Machine-learning estimates, not calculations

At the estimated r²SCAN+rVV10 level, Pm-3m YbPd(111) on Pnma BaCu2Se2(101) (remark: this method failed a lab check: work of separation) shows a W_sep of 1.74 J m-2.

According to estimated r²SCAN+rVV10, a Ta(111)/RbErO2(0001) stack (remark: this method failed a lab check: work of separation) has a W_sep of 0.4 J m-2.

At the estimated r²SCAN+rVV10 level, I41/amd Sn(110) on Pm-3m ScAl3(100) shows a W_sep of 1.75 J m-2.

At the estimated r²SCAN+rVV10 level, Al3Sc(111) on Sr-ended SrVO3(001) (cubic perovskite structure) (remark: this method has passed no lab check, and failed one on pairs that react) shows a W_sep of 0.91 J m-2.

At the estimated r²SCAN+rVV10 level, a Ti2AlC(0001)/NdGaO3(110) stack (remark: this method failed a lab check: work of separation) shows a W_sep of 3.32 J m-2.

At the estimated r²SCAN+rVV10 level, a K2Te(111)/La4Ti3O12(0001) stack shows a W_sep of 0.97 J m-2.

According to estimated r²SCAN+rVV10, a NaScO2(10-14)/AlO2H(100) stack has a W_sep of 0.65 J m-2.

According to estimated r²SCAN+rVV10, a HfMo2(110)/Sr3SnO(110) stack has a W_sep of 1.93 J m-2.

At the estimated r²SCAN+rVV10 level, a Ti3AlN(110)/NaCl(100) stack (remark: this method failed a lab check: work of separation) shows a W_sep of 0.96 J m-2.

According to estimated r²SCAN+rVV10, a hexagonal NbN(10-11)/Si(111) stack (remark: this method failed a lab check: work of separation) has a W_sep of 2.99 J m-2.

At the estimated r²SCAN+rVV10 level, a Mo5Si3(101)/Zr(10-10) stack shows a W_sep of 4.4 J m-2.

According to estimated r²SCAN+rVV10, CuZn(110) on SiO2(110) (rutile structure) (remark: this method failed a lab check: a work of adhesion's change between two substrates) has a W_sep of 0.64 J m-2.

According to estimated r²SCAN+rVV10, a Pd20Te7(11-20)/ZnPtF6(01-12) stack (remark: this method failed a lab check: work of separation) has a W_sep of 0.77 J m-2.

At the estimated r²SCAN+rVV10 level, an InGaSb2(112) [zincblende (110)]/Mg2Ge(110) stack shows a W_sep of 1.39 J m-2.

At the estimated r²SCAN+rVV10 level, a Ti3InN(100)/NdSe2(100) stack (remark: this method failed a lab check: work of separation) shows a W_sep of 2.35 J m-2.

At the estimated r²SCAN+rVV10 level, a TiAl(001)/Ti2InN(0001) stack shows a W_sep of 4.41 J m-2.

At the estimated r²SCAN+rVV10 level, a ScPd3(110)/Pt2Si3(0001) stack shows a W_sep of 3.5 J m-2.

According to estimated r²SCAN+rVV10, YF3(001) with a Ca(111) overlayer (remark: this method failed a lab check: a work of adhesion's change between two substrates) has a W_sep of 1 J m-2.

At the estimated r²SCAN+rVV10 level, a RbF(100)/La2Si2O7(001) stack shows a W_sep of 0.71 J m-2.

According to estimated r²SCAN+rVV10, a PtGe2(010)/Cr3C2(001) stack has a W_sep of 3.11 J m-2.

According to estimated r²SCAN+rVV10, Fm-3m HfC(100) on I4/mmm In(001) has a W_sep of 1.63 J m-2.

At the estimated r²SCAN+rVV10 level, Pmmn Ag3Sn(100) on P63/mmc Mo2GaC(0001) shows a W_sep of 3.6 J m-2.

At the estimated r²SCAN+rVV10 level, a MgAg(110)/Mo2N(100) stack shows a W_sep of 2.22 J m-2.

At the estimated r²SCAN+rVV10 level, a Hf3Te2(001)/Zr3GeO8(101) stack (remark: this method failed a lab check: work of separation) shows a W_sep of 0.42 J m-2.

According to estimated r²SCAN+rVV10, a KI(100)/SiO2(100) (P41212) stack has a W_sep of 1.08 J m-2.

At the estimated r²SCAN+rVV10 level, a CaF2(110)/HfGeTe4(010) stack shows a W_sep of 0.19 J m-2.

According to estimated r²SCAN+rVV10, a Pt3Si(10-1)/CdZnTe2(100) [zincblende (110)] stack (remark: this method failed a lab check: work of separation) has a W_sep of 1.26 J m-2.

At the estimated r²SCAN+rVV10 level, BiOCl(001) with a Na(110) overlayer (remark: this method failed a lab check: a work of adhesion's change between two substrates) shows a W_sep of 0.64 J m-2.

According to estimated r²SCAN+rVV10, a Zr3AlN(010)/CuS2(110) stack has a W_sep of 5.35 J m-2.

At the estimated r²SCAN+rVV10 level, a KPrO2(10-14)/Cu2WS4(001) stack shows a W_sep of 0.54 J m-2.

According to estimated r²SCAN+rVV10, a NiAs(10-11)/PtSn(10-11) stack has a W_sep of 2.19 J m-2.

At the estimated r²SCAN+rVV10 level, P63/mmc Hf3Al3C5(0001) on I41/amd YPO4(100) (remark: this method failed a lab check: work of separation) shows a W_sep of 1.64 J m-2.